Estimates for ideal, clean interfaces

According to ML-r2SCAN+rVV10, rhombohedral ZnPtF6(01-12) covered by monoclinic Pt3Si(110) (remark: this method failed a lab check: work of separation) has a work of separation per unit area of 0.95 J m-2.
At the ML-r2SCAN+rVV10 level, rhombohedral Ba2NF(0001) covered by trigonal SrMg2As2(10-11) shows a work of separation per unit area of 0.82 J m-2.
At the ML-r2SCAN+rVV10 level, tetragonal MgF2(100) covered by cubic FeSi(110) shows a work of separation per unit area of 0.38 J m-2.
At the ML-r2SCAN+rVV10 level, cubic FeCo(110) covered by cubic ScPt3(100) shows a work of separation per unit area of 3.98 J m-2.
According to ML-r2SCAN+rVV10, F-43m InP(110) on I4/m Ba2CaWO6(101) has a work of separation per unit area of 0.81 J m-2.
According to ML-r2SCAN+rVV10, the Al(001)/NiGe(111) interface (remark: this method has passed no lab check, and failed one on pairs that react) has an interface separation energy of 2.14 J m-2.
According to ML-r2SCAN+rVV10, monoclinic CoGe(110) covered by tetragonal FeNi(100) has a work of separation per unit area of 3.84 J m-2.
At the ML-r2SCAN+rVV10 level, tetragonal Ir3Si(101) covered by rhombohedral Ni3C(10-14) shows a work of separation per unit area of 4.27 J m-2.
At the ML-r2SCAN+rVV10 level, monoclinic InTaO4(010) covered by HfO2(001) [Pbca] shows a work of separation per unit area of 2.43 J m-2.
At the ML-r2SCAN+rVV10 level, rock-salt ThGe(100) covered by Cu3Au-type VIr3(100) shows a work of separation per unit area of 4.1 J m-2.
According to ML-r2SCAN+rVV10, the TiAl(101)/BaF2(111) interface (remark: this method failed a lab check: a work of adhesion's change between two substrates) has an interface separation energy of 0.65 J m-2.
At the ML-r2SCAN+rVV10 level, hexagonal MoS2(0001) covered by tetragonal Ba2OTe(001) shows a work of separation per unit area of 0.36 J m-2.
According to ML-r2SCAN+rVV10, hexagonal GaN(10-10) covered by α-Ti3SiC2(0001) (remark: this method failed a lab check: work of separation) has a work of separation per unit area of 4.02 J m-2.
According to ML-r2SCAN+rVV10, the Sb(0001)/AlN(10−10) interface (remark: this method failed its lab check) has an interface separation energy of 0.7 J m-2.
At the ML-r2SCAN+rVV10 level, Pnma TiSi(110) on Fm-3m Ag(100) shows a work of separation per unit area of 2.01 J m-2.
At the ML-r2SCAN+rVV10 level, perovskite Ti3AlN(110) covered by tetragonal CuAl2(211) shows a work of separation per unit area of 3.7 J m-2.